crystal; space group; system; functional; result
Y2ZnSe4; No. 82; at 300 kelvin; ML-DFT-r2SCAN; lattice contribution to the thermal diffusivity 1.04 mm²/s
Ca3ZnAg2Sn9; I-4; -; ML-DFT-r2SCAN; single-crystal elastic constant C11 65 GPa
Fe3Pd2Y; No. 191; -; ML-DFT-r2SCAN; reflectivity at 633 nm 57.6 %
tetragonal Zr3GeO8 (001) covered by Ag2B (101) (Pnnm), fit 2; -; -; ML-r²SCAN+rVV10; interfacial dipole energy 0.06 eV